Estimates from a network trained on simulations for known or invented materials (not calculations).

- junction between SiGe (Ge content 9.375%) and Si, (001) orientation, at the in-plane lattice constant of Si0.6875Ge0.3125: ML-HSE06 + SOC (remark: this method failed a lab check) hole barrier from the first layer into the second 0.05 eV
- ErPdC(001) slab (P4_2/mmc): ML-r2SCAN surface energy 1.78 J/m²